Estimates, from a fitted model

For each compound: ML-estimated thermal conductivity [W/(m K)]; ML-estimated Debye temperature [K]; ML-estimated polycrystalline bulk modulus [gigapascals]; ML-estimated fusion temperature [K]
NaCo2H3Se2O8, 1.54, 372, 48, 818
IrC, 53, 356, 310, 1905
Mg0.95Ca0.05O, 16.7, 897, 160, 2654
YbCd2As2, 2.58, 223, 59, 1300
Ba5Ga2Sb6, 0.91, 191, 34, 1308
R-3 S0.75Te0.25, 1.59, 177, 15, 535
Hf3Mn3Sb4, 5.2, 261, 80, 1674
CrRuSb, 6.5, 332, 140, 1550
La2Co12As7, 2.07, 371, 140, 1469
Ti10RhSb5, 3.17, 312, 120, 1901
LiLu(WO4)2, 3.05, 328, 120, 1536
Na7Tl3O8, 2.29, 300, 59, 1105
Cr0.1V0.9FeSb, 9.1, 344, 120, 1494
RbAlSe2, 1.19, 162, 19, 1130
BaIn2GeSe6, 0.54, 191, 34, 1162
P6222 MoSn2, 6.9, 317, 120, 1511
Ta1.91Sb2.09, 8.7, 289, 130, 1946
GaMo2S4, 4.17, 352, 100, 1578
Pnma BaCS3, 1.09, 209, 26, 993
Sc2Se3, 2.88, 297, 56, 1813
Cu3NbS3.27Se0.73, 2.89, 285, 45, 1385
Sr3Sn2Te6, 0.65, 160, 28, 1184
GeK2Li4Se5, 1.13, 231, 24, 997
CuCr1.27Sn0.73S4, 1.35, 310, 79, 1282